Estimated by a model fitted to DFT

According to ML-predicted r²SCAN+rVV10, P4/mmm NbRu(110) on Pnma NiGe(011) has a work of interfacial separation of 3.65 J/m2.
According to ML-predicted r²SCAN+rVV10, Co<sub>2</sub>FeAl(111) grown on In(110) has a work of interfacial separation of 2.6 J/m2.